Estimates, from a fitted model

Columns: ML-estimated volume per atom [Å³ per atom]; ML-estimated formation enthalpy [eV/atom]; ML-estimated shear modulus [gigapascals]
Cs2RuBr6: 34 -1.23 5.7
CrCuSeO: 13.9 -1.12 36.8
Li4Zn3As3ClO12: 13.2 -1.93 28.8
NiTeS4: 21 -0.20 22.2
Sr14Fe3Br15O11: 23 -2.58 19.7
BaCo0.03Fe1.97As2 (I4/mmm): 20 -0.62 38.6
SSc2Ga2: 18.3 -1.21 52
CoC5S2Cl5O2: 22 -0.40 5.2
In9BH5O6: 16.5 -0.90 17.4
Sr3YTa3O12: 13.6 -3.40 71
Na2PtC4I2N4 (P2_1/c): 21 -0.13 7.7
La2Co2I: 26 -0.66 19.7
CdRu: 16.7 0.20 59
Cu5Ge2S7: 18.3 -0.39 31.1
Ca19In8C7: 25 -0.41 32.5
Yb6GeSe10: 25 -1.71 26.9
NbAu3: 16.8 -0.11 50
Mg2FeF4: 11.5 -3.19 48.2
KGdCO4: 14.0 -2.67 31.3
Ho2Ag9As5: 19.1 -0.35 27.4
RbNbFe0.05B1.95O6: 13.5 -2.69 33.1
In2GaBiO6 (P2_1/m): 13.0 -1.77 56
NaIOF4: 15.6 -1.81 11.1
Nb3OBr7: 25 -1.37 16.8
Ti6TeC6N: 11.7 -0.90 99
BPH9C5.94O0.06Br3: 13.7 -0.19 3.78
SrH4C5N2O5: 10.8 -0.91 12.9
La2Si6O3: 18.1 -1.59 47.9
FeZr: 16.3 -0.19 65
SiAg3H6NOF5: 10.9 -1.39 11.4
Ce4CoS6O: 21 -2.33 34.8
AlC4H12NO: 9.5 -0.35 5.4